Rough figures, taken from calculations and perturbed at random.

Turning to the Si0.5Ge0.5/Si(110) heterostructure with an interfacial Ge or Si atom replaced by Sb (areal density 0.6 × 10¹⁴ cm⁻²) (remark: the alloy is an ordered stand-in), the approximate DFT (r2SCAN) segregation energy E_seg from the Si0.5Ge0.5 interior amounts to -0.01 eV.
The approximate DFT (r2SCAN) value of the segregation energy E_seg from the In0.25Ga0.75As interior for C_As at the In0.25Ga0.75As/GaAs(001) interface (areal density 1.56 × 10¹⁴ cm⁻²) is about -0.06 eV.
For the segregation energy E_seg from the In0.5Ga0.5P interior of substitutional Sn on the Al, Ga or In site at the In0.5Al0.5P/In0.5Ga0.5P(001) heterointerface (areal density 1.55 × 10¹⁴ cm⁻²), approximate DFT (r2SCAN) yields 0.0 eV.
What does approximate DFT (r2SCAN) give for the segregation energy E_seg from the GaAs interior of P in place of As at the interface of AlAs on GaAs(001) (0.78×10¹⁴ per cm²)? about -0.16 eV.
The table lists the approximate DFT (r2SCAN) segregation energy E_seg from the In0.5Al0.5P interior for substitutional B on the Al, Ga or In site at the In0.5Al0.5P/In0.5Ga0.5P(001) heterointerface (areal density 0.78 × 10¹⁴ cm⁻²) as about -0.1 eV.
Modelling N replacing As or P at the interface of In0.5Al0.5As grown on InP(001) (areal density 0.72 × 10¹⁴ cm⁻²) with approximate DFT (r2SCAN), one finds that the segregation energy E_seg from the InP interior is -0.32 eV.
